These calculated values have been blurred a little, so none is exact

Crystal, Space group, Case, Theory, Remark, Result
c-boron nitride, -, (C_N–V_N) defect complex, approximate HSE06 hybrid DFT, C_N–v_N can rearrange into a lower defect; v_N can rearrange into a lower defect, binding energy (positive if they attract) (C_N(-1) + v_N(+1) → C_N–v_N(0)) 1.14 eV
orthorhombic hafnium dioxide, #29, (F_O–La_Hf) defect complex, approximate HSE06 hybrid DFT, -, binding energy (positive if they attract) (F_O(+1) + La_Hf(0) → F_O–La_Hf(+1)) 0.14 eV
wurtzite gallium(III) nitride, -, (C_Ga–Sc_Ga) defect complex, approximate HSE06 hybrid DFT, -, binding energy (positive if they attract) (C_Ga(+1) + Sc_Ga(0) + e⁻ → C_Ga–Sc_Ga(0)) 0.61 eV
sapphire (aluminium oxide), -, (Ca_Al–Zn_Al) defect complex, approximate HSE06 hybrid DFT, -, binding energy (positive if they attract) (Fermi level at the conduction band's bottom) -0.07 eV
cubic zinc telluride, -, (N_Te–V_Zn) defect complex, approximate HSE06 hybrid DFT, N_Te–v_Zn can rearrange into a lower defect, binding energy (positive if they attract) (N_Te(-1) + v_Zn(-1) → N_Te–v_Zn(-2)) -0.33 eV
monoclinic hafnium zirconate, #7, "(Si_Hf–V_Hf) defect complex, chemically ordered alloy", approximate HSE06 hybrid DFT, the host may rearrange around Si_Hf–v_Hf(-1); the host may rearrange around v_Hf(-1); v_Hf can rearrange into a lower defect, binding energy (positive if they attract) (Si_Hf(0) + v_Hf(-1) → Si_Hf–v_Hf(-1)) 1.03 eV
diamond-cubic Ge, Fd-3m, P on Ge's site next to interstitial O, approximate HSE06 hybrid DFT, -, binding energy (positive if they attract) (P_Ge(+1) + O_i(0) → P_Ge–O_i(+1)) 0.82 eV
zinc-blende gallium(III) phosphide, -, (Te_P–Te_P) defect complex, approximate HSE06 hybrid DFT, the host may rearrange around Te_P–Te_P(0), binding energy (positive if they attract) (Te_P(+1) + Te_P(+1) + 2 e⁻ → Te_P–Te_P(0)) 0.25 eV
beta-trisilicon tetranitride, -, (Si_N–Ti_Si) defect complex, approximate HSE06 hybrid DFT, -, binding energy (positive if they attract) (Si_N(+2) + Ti_Si(0) + h⁺ → Si_N–Ti_Si(+3)) 3.57 eV
CuAu-I ordered InGaAs2, -, "(Be_Ga–Te_As) defect complex, chemically ordered alloy", approximate HSE06 hybrid DFT, -, binding energy (positive if they attract) (between neutral defects) 1.45 eV
cubic calcium difluoride, #225, (O_F–O_F) defect complex, approximate HSE06 hybrid DFT, the host may rearrange around O_F(+1), binding energy (positive if they attract) (O_F(0) + O_F(+1) → O_F–O_F(+1)) 3.8 eV
diamond cubic elemental silicon, #227, (N_Si–Te_Si) defect complex, approximate HSE06 hybrid DFT, -, binding energy (positive if they attract) (between neutral defects) 2.34 eV
periclase (magnesia), -, (Li_Mg–Li_Mg) defect complex, approximate HSE06 hybrid DFT, -, binding energy (positive if they attract) (Fermi level at mid-gap) -0.87 eV
low quartz (silicon dioxide), -, (C_Si–K_i) defect complex, approximate HSE06 hybrid DFT, the host may rearrange around C_Si–K_i(-1); the host may rearrange around K_i(-1), binding energy (positive if they attract) (C_Si(0) + K_i(-1) → C_Si–K_i(-1)) 2.12 eV
zinc-blende AlAs, F-43m, O on As's site next to Te on As's site, approximate HSE06 hybrid DFT, -, binding energy (positive if they attract) (O_As(+1) + Te_As(+1) → O_As–Te_As(+2)) -0.46 eV
monoclinic zirconium oxide, #14, (Nb_Zr–H_i) defect complex, approximate HSE06 hybrid DFT, -, binding energy (positive if they attract) (Fermi level at mid-gap) -0.08 eV
HfSiO4, I41/amd, P on Si's site next to Y on Hf's site, approximate HSE06 hybrid DFT, -, binding energy (positive if they attract) (P_Si(+1) + Y_Hf(-1) → P_Si–Y_Hf(0)) 0.78 eV
zircon-type ZrSiO4, -, (Al_Si–V_O) defect complex, approximate HSE06 hybrid DFT, -, binding energy (positive if they attract) (Al_Si(-1) + v_O(-1) → Al_Si–v_O(-2)) -0.77 eV
4H-carborundum, -, (B_C–Cl_C) defect complex, approximate HSE06 hybrid DFT, -, binding energy (positive if they attract) (B_C(-1) + Cl_C(-1) → B_C–Cl_C(-2)) 0.02 eV
wurtzite zinc(II) oxide, -, (Ag_Zn–Sn_Zn) defect complex, approximate HSE06 hybrid DFT, -, binding energy (positive if they attract) (between neutral defects) 1.92 eV
ZB gallium(III) arsenide, -, (Cu_Ga–Zn_Ga) defect complex, approximate HSE06 hybrid DFT, -, binding energy (positive if they attract) (Cu_Ga(0) + Zn_Ga(-1) → Cu_Ga–Zn_Ga(-1)) 0.1 eV
beta-gallia, #12, (Ca_Ga–Sn_Ga) defect complex, approximate HSE06 hybrid DFT, -, binding energy (positive if they attract) (Fermi level at the host's own trapped hole's level) 0.09 eV
zinc-blende indium(III) phosphide, #216, (S_P–V_In) defect complex, approximate HSE06 hybrid DFT, S_P–v_In can rearrange into a lower defect; v_In can rearrange into a lower defect, binding energy (positive if they attract) (S_P(+1) + v_In(-2) → S_P–v_In(-1)) 1.27 eV
c-boron monoarsenide, -, (Be_B–H_i) defect complex, approximate HSE06 hybrid DFT, -, binding energy (positive if they attract) (Be_B(-1) + H_i(-1) → Be_B–H_i(-2)) -0.36 eV
Si2N2O, Cmc21, Al on Si's site next to O on N's site, approximate HSE06 hybrid DFT, -, binding energy (positive if they attract) (between neutral defects) 5.4 eV
cuprite (dicopper oxide), -, (Cl_O–Na_Cu) defect complex, approximate HSE06 hybrid DFT, -, binding energy (positive if they attract) (Cl_O(+1) + Na_Cu(0) → Cl_O–Na_Cu(+1)) 0.45 eV
tetragonal rutile stannic oxide, -, (In_Sn–N_O) defect complex, approximate HSE06 hybrid DFT, In_Sn–N_O(+4) may not be converged; N_O(+4) may not be converged; the host may rearrange around N_O(+4), binding energy (positive if they attract) (In_Sn(0) + N_O(+4) → In_Sn–N_O(+4)) 3.29 eV
alpha-quartz germanium oxide, -, (Y_Ge–H_i) defect complex, approximate HSE06 hybrid DFT, Y_Ge can rearrange into a lower defect, binding energy (positive if they attract) (Y_Ge(0) + H_i(+1) → Y_Ge–H_i(+1)) 0.99 eV
wurtzite aluminium nitride, #186, (Be_Al–Zn_Al) defect complex, approximate HSE06 hybrid DFT, -, binding energy (positive if they attract) (Be_Al(-1) + Zn_Al(-1) → Be_Al–Zn_Al(-2)) 0.03 eV